A fitted model's guesses (not calculations).

CuInCs₂Te₅ (copper indium cesium telluride) (Cmc2₁, no. 36) was studied in ML-r2SCAN+rVV10, where its hole effective mass equals 1.1 m_0. Ti₅Si₃ deposited on AlGaN₂ (0001) was studied in ML-r2SCAN with HSE06 band edges (remark: this method failed a lab check), where its n-type barrier height equals 0.7 eV.